Learned estimates of DFT results for known or invented materials:

[ML-r2SCAN+rVV10] Ti3In2F14 (Cm): m_h = 3.12 mₑ
[ML-DFT (r2SCAN)] HfSi2N4 (R-3m): m_h = 1.24 mₑ
[ML-r2SCAN+rVV10] Ba2Br2O2Zn (No. 12): m_h = 3.4 mₑ
[ML-r2SCAN+rVV10] Si2SnTe6 (No. 15): m_h = 0.64 mₑ
[ML-HSE06 with spin-orbit coupling where it matters, averaged at 300 K, over all directions] AcLa3Li4O4Te4 (No. 129): ⟨m_h*⟩ (HSE06) = 0.59 mₑ
[ML-DFT (r2SCAN)] Fr2O3Sn (No. 62): m_h = 7.6 mₑ
[ML-DFT (r2SCAN)] ClMg2O4Sb (No. 9): m_h = 5.7 mₑ
[ML-r2SCAN+rVV10] AlCl8Nb (No. 63): m_h = 5.0 mₑ